Estimates, from a fitted model

ML-estimated low-frequency dielectric constant:
BeInCrO4(OH) is 11
Li1.96Na0.04O is 8
BaLi2S4Ti is 11
VRuO3 is 26
CoO3Ru is 16
Ca2CoMo2O9 is 11
Sr(BrO3)2 is 6.9
KSCTa is 16